# Neural-network predictions for possibly hypothetical materials (not simulated directly)

Formula	Functional	Valence offset (film less substrate) [eV]
monoclinic GaTe (20-1) on top of tetragonal RbAgO (110)	ML-r2SCAN+rVV10 with HSE06 band edges	-0.20
trigonal SnS2 (0001) on top of cubic Li2S (111)	ML-r2SCAN+rVV10 with HSE06 band edges	-1.55